Task: estimate the ML-r2SCAN result for CuGe8In3 in R3m, no. 160.
Answer: plasma frequency 2.7 eV